Estimates, from a fitted model

Figure 3. Structure of PrNi4.95Rh0.05, whose ML-estimated electrical resistivity is 14.4 μΩ cm.

The ML-estimated band gap of Ba2Fe2B4O11 is close to 2.7 eV.